Within ML-r2SCAN, orthorhombic Sr7CaMg4Sn24Rh4 in P212121, orthorhombic is found to have an average volume per atom of 27.1 Å3/atom.
Within ML-r2SCAN+rVV10, monoclinic Sc8GeSb7Pt4Rh4 in Cm, monoclinic is found to have an average volume per atom of 19.9 Å3/atom.
tetragonal KNb3O6 in I-4, tetragonal was studied in ML-HSE06, where its average volume per atom equals 13.4 Å3/atom.
Within ML-r2SCAN, orthorhombic RbSm4MgNbO10 in Pna21, orthorhombic is found to have an average volume per atom of 14.7 Å3/atom.